ML-r2SCAN with hybrid band edges predicts that an a-Zn0.6Ti0.4O1.4/GaN stack (remark: a learned potential made the glass; this method failed a lab check) has an electron barrier of 0.93 eV.
ML-r2SCAN with hybrid band edges predicts that an a-Ti0.8B0.2O1.9/InGaP2 stack (remark: a learned potential made the glass; this method failed a lab check) has an electron barrier of 0.76 eV.
ML-r2SCAN with hybrid band edges gives an a-Mg0.7Al0.3O1.15/1L MoTe2 stack (remark: a learned potential made the glass; this method failed a lab check) an electron barrier of 2.37 eV.
ML-r2SCAN with hybrid band edges gives amorphous Sr0.8Dy0.2O1.2 on 4H-SiC (remark: a learned potential made the glass; this method failed a lab check; 4f levels left out) an electron barrier of -0.60 eV.
ML-r2SCAN with hybrid band edges predicts that amorphous Ga0.7Ca0.3O1.85 on monolayer WSe2 (remark: a learned potential made the glass; this method failed a lab check) has an electron barrier of 0.42 eV.
ML-r2SCAN with hybrid band edges predicts that an a-Sc0.7Y0.3O0.91N0.39/Ga2AsSb stack (remark: a learned potential made the glass; this method failed a lab check) has an electron barrier of 1.91 eV.
ML-r2SCAN with hybrid band edges predicts that an a-Ge0.5Nb0.5O1.93N0.21/GaN stack (remark: a learned potential made the glass; this method failed a lab check) has an electron barrier of 0.97 eV.
ML-r2SCAN with hybrid band edges gives an a-Nd0.6Zr0.4O1.7/Si3Ge stack (remark: a learned potential made the glass; this method failed a lab check; 4f levels left out) an electron barrier of 1.92 eV.
ML-r2SCAN with hybrid band edges predicts that an a-SnMgO3/InAlAs2 stack (remark: a learned potential made the glass; this method failed a lab check) has an electron barrier of -0.45 eV.
ML-r2SCAN with hybrid band edges gives an a-Nb0.9Zr0.1O2.45/SiGe stack (remark: a learned potential made the glass; this method failed a lab check) an electron barrier of 0.48 eV.
ML-r2SCAN with hybrid band edges predicts that an a-Ho0.9Mg0.1O1.45/GaN stack (remark: a learned potential made the glass; this method failed a lab check; 4f levels left out) has an electron barrier of 1.27 eV.
ML-r2SCAN with hybrid band edges predicts that amorphous Hf0.9Sn0.1O2 on GaN (remark: a learned potential made the glass; this method failed a lab check) has an electron barrier of 1.29 eV.
ML-r2SCAN with hybrid band edges predicts that an a-Mg0.7Si0.3O1.3/4H-SiC stack (remark: a learned potential made the glass; this method failed a lab check) has an electron barrier of 1.07 eV.
ML-r2SCAN with hybrid band edges gives an a-Ni0.6P0.4O1.6/Si stack (remark: a learned potential made the glass; this method failed a lab check) an electron barrier of 2.37 eV.
ML-r2SCAN with hybrid band edges predicts that amorphous Tb0.8Lu0.2O1.5 on 4H-SiC (remark: a learned potential made the glass; this method failed a lab check; 4f levels left out) has an electron barrier of -0.24 eV.
ML-r2SCAN with hybrid band edges predicts that an a-Ho0.5Sr0.5O1.07N0.12/GaAs stack (remark: a learned potential made the glass; this method failed a lab check; 4f levels left out) has an electron barrier of 1.30 eV.
ML-r2SCAN with hybrid band edges gives an a-Si0.5Ti0.5O1.22N0.52/GaN stack (remark: a learned potential made the glass; this method failed a lab check) an electron barrier of 1.14 eV.
ML-r2SCAN with hybrid band edges gives an a-Al0.5Ta0.5O1.71N0.19/GaN stack (remark: a learned potential made the glass; this method failed a lab check) an electron barrier of 1.58 eV.
ML-r2SCAN with hybrid band edges predicts that an a-Tb0.8Si0.2O1.6/4H-SiC stack (remark: a learned potential made the glass; this method failed a lab check; 4f levels left out) has an electron barrier of 0.65 eV.
ML-r2SCAN with hybrid band edges predicts that amorphous Si0.9Mg0.1O1.9 on Ge (remark: a learned potential made the glass; this method failed a lab check) has an electron barrier of 4.27 eV.
ML-r2SCAN with hybrid band edges predicts that an a-Sr0.6Si0.4O1.02N0.25/Ge stack (remark: a learned potential made the glass; this method failed a lab check) has an electron barrier of 2.38 eV.
ML-r2SCAN with hybrid band edges gives an a-Nb0.6Y0.4Se1.8N0.2/1L MoS2 stack (remark: a learned potential made the glass; this method failed a lab check) an electron barrier of 0.99 eV.
ML-r2SCAN with hybrid band edges gives an a-La0.6Si0.4O1.24N0.31/Si stack (remark: a learned potential made the glass; this method failed a lab check) an electron barrier of 1.95 eV.
ML-r2SCAN with hybrid band edges predicts that amorphous B0.8Sc0.2O1.5 on GaN (remark: a learned potential made the glass; this method failed a lab check) has an electron barrier of 3.94 eV.